Machine-learning estimates, not calculations

monoclinic HfO2, Zr-on-Hf substitution and P at a site normally held by O side by side by ML-HSE06 -> neutral binding energy 0.06 eV
α-Al2O3 (R-3c), Ag_Al-Y_Al complex by ML-HSE06 -> Fermi-level-dependent binding energy at the valence band's top 0.03 eV